Task: estimate the ML-HSE06 result for Ba$_{5}$In$_{3}$Cu$_{5}$Ni$_{2}$Se$_{15}$ (P$\bar{1}$).
Answer: estimated band gap 1.25 eV

Q: What does ML-r²SCAN+rVV10 with HSE06 band edges give for Im-3m Mo(110) on F-43m ScPtSb(110) (remark: this method failed a lab check)?
A: The electron barrier is 0.75 eV.

Q: What does ML-r2SCAN give for MgAuCd2 (I4/mmm)?
A: The bulk modulus is 75 GPa.

Task: estimate the ML-r²SCAN with HSE06's shift result for glassy Si$_{0.69}$Al$_{0.31}$O$_{0.52}$N$_{0.88}$ (remark: a learned potential made the glass; this method failed a lab check).
Answer: estimated Tauc gap 4.94 eV